A fitted model's guesses for known or invented materials (not first-principles results)

a Ti3Au/silicon(100) Schottky contact was studied in ML-r2SCAN with HSE06 band edges (remark: this method failed a lab check), where its electron barrier equals 0.29 eV.

Within ML-r2SCAN with HSE06 band edges, a platinum dibismuthide/AlGaN2(000-1) Schottky contact (remark: this method failed a lab check) is found to have an electron barrier of 2.81 eV.

Within ML-r2SCAN with HSE06 band edges, CuS on CdZnTe2(001) (remark: this method failed a lab check) is found to have an electron barrier of 0.93 eV.

a scandium/germanium(111) Schottky contact was studied in ML-r2SCAN with HSE06 band edges (remark: this method failed a lab check), where its electron barrier equals 0.33 eV.